Values estimated by a neural network for possibly hypothetical materials:

formula & theory & remark & static relative permittivity ε$_{r}$ \\
\hline
amorphous Ta$_{2}$O$_{5}$-Al$_{2}$O$_{3}$-Y$_{2}$O$_{3}$-BaO (molar ratio 33.1:19.5:16.9:30.5) & ML-DFT (r2SCAN) & a learned potential made the glass & 14.9 \\
amorphous Al$_{2}$O$_{3}$-TiO$_{2}$-TeO$_{2}$-HfO$_{2}$ (molar ratio 48.1:22.2:16.3:13.3) & ML-DFT (r2SCAN) & a learned potential made the glass & 12.6 \\
amorphous Fe84B9In7 oxynitride with 13% N & ML-DFT (r2SCAN) & a learned potential made the glass & 14.7 \\
a-Al-O-N (N/(N+O) = 0.64) & ML-DFT (r2SCAN) & a learned potential made the glass & 9.8 \\
amorphous Se$_{60}$Ge$_{22}$Sb$_{18}$ & ML-DFT (r2SCAN) & a learned potential made the glass & 16.0 \\
amorphous Si$_{0.56}$Al$_{0.42}$Y$_{0.02}$O$_{0.71}$N$_{0.71}$ & ML-DFT (r2SCAN) & a learned potential made the glass & 8.3 \\
amorphous Si$_{0.58}$Al$_{0.15}$B$_{0.14}$Sr$_{0.13}$O$_{0.71}$N$_{0.68}$ & ML-DFT (r2SCAN) & a learned potential made the glass & 7.8 \\
amorphous Se$_{64}$Sb$_{31}$Te$_{5}$ & ML-DFT (r2SCAN) & a learned potential made the glass & 26.9 \\
amorphous SnO$_{2}$-HfO$_{2}$-WO$_{3}$ (molar ratio 43:31:26) & ML-DFT (r2SCAN) & a learned potential made the glass & 14.3 \\
amorphous Si$_{0.69}$Sr$_{0.19}$B$_{0.12}$O$_{0.89}$N$_{0.57}$ & ML-DFT (r2SCAN) & a learned potential made the glass & 7.5 \\
amorphous La$_{0.66}$Si$_{0.34}$O$_{1.32}$N$_{0.23}$ & ML-DFT (r2SCAN) & a learned potential made the glass & 19.8 \\
amorphous Al$_{0.44}$Si$_{0.31}$Hf$_{0.25}$O$_{0.71}$N$_{0.71}$ & ML-DFT (r2SCAN) & a learned potential made the glass & 12.0 \\
amorphous TiO$_{2}$-ZnO-ZrO$_{2}$-Na$_{2}$O (molar ratio 53.8:20.4:18.3:7.5) & ML-DFT (r2SCAN) & a learned potential made the glass & 22.6 \\
amorphous GeO$_{2}$-TiO$_{2}$ (molar ratio 63:37) & ML-DFT (r2SCAN) & a learned potential made the glass & 9.7 \\
amorphous Al$_{2}$O$_{3}$-Nb$_{2}$O$_{5}$-Bi$_{2}$O$_{3}$-BaO (molar ratio 58.5:19.8:10.4:11.3) & ML-DFT (r2SCAN) & a learned potential made the glass & 13.4 \\
amorphous Ge$_{38}$Si$_{33}$Se$_{29}$ & ML-DFT (r2SCAN) & a learned potential made the glass & 15.3 \\
amorphous MgO-HfO$_{2}$ (molar ratio 60:40) & ML-DFT (r2SCAN) & a learned potential made the glass & 14.7 \\
amorphous As$_{44}$Se$_{28}$P$_{25}$S$_{3}$ & ML-DFT (r2SCAN) & a learned potential made the glass & 13.5 \\
amorphous Ni77Al23 oxide & ML-DFT (r2SCAN) & a learned potential made the glass & 11.3 \\
amorphous HfO$_{2}$-Ta$_{2}$O$_{5}$-P$_{2}$O$_{5}$-SrO (molar ratio 85.1:6.1:4.4:4.4) & ML-DFT (r2SCAN) & a learned potential made the glass & 16.8 \\
amorphous Se$_{70}$Te$_{25}$Ga$_{5}$ & ML-DFT (r2SCAN) & a learned potential made the glass & 16.9 \\
amorphous Si$_{0.64}$B$_{0.26}$Sr$_{0.06}$Al$_{0.04}$O$_{1.19}$N$_{0.4}$ & ML-DFT (r2SCAN) & a learned potential made the glass & 5.34 \\
amorphous Ge$_{39}$As$_{37}$Te$_{24}$ & ML-DFT (r2SCAN) & a learned potential made the glass & 24.1 \\
amorphous Al$_{0.39}$Y$_{0.25}$Hf$_{0.22}$Si$_{0.14}$O$_{1.51}$N$_{0.11}$ & ML-DFT (r2SCAN) & a learned potential made the glass & 12.9 \\
amorphous MgO-SiO$_{2}$-P$_{2}$O$_{5}$ (molar ratio 48.9:40:11.1) & ML-DFT (r2SCAN) & a learned potential made the glass & 6.24 \\
amorphous In$_{2}$O$_{3}$-Al$_{2}$O$_{3}$-Ga$_{2}$O$_{3}$ (molar ratio 43:33:24) & ML-DFT (r2SCAN) & a learned potential made the glass & 12.4 \\
amorphous SrO-Al$_{2}$O$_{3}$ (molar ratio 94.2:5.8) & ML-DFT (r2SCAN) & a learned potential made the glass & 13.4 \\
amorphous La$_{2}$O$_{3}$-Ta$_{2}$O$_{5}$-Bi$_{2}$O$_{3}$ (molar ratio 62:26:12) & ML-DFT (r2SCAN) & a learned potential made the glass & 24.1 \\
amorphous TiO$_{2}$-Sc$_{2}$O$_{3}$ (molar ratio 89.5:10.5) & ML-DFT (r2SCAN) & a learned potential made the glass & 29.6 \\
amorphous Sr$_{0.77}$Al$_{0.23}$O$_{1.03}$N$_{0.05}$ & ML-DFT (r2SCAN) & a learned potential made the glass & 13.4 \\
amorphous B35Zn31Si27Al7 oxide & ML-DFT (r2SCAN) & a learned potential made the glass & 6.25 \\
amorphous Se$_{43}$As$_{41}$Te$_{16}$ & ML-DFT (r2SCAN) & a learned potential made the glass & 14.2 \\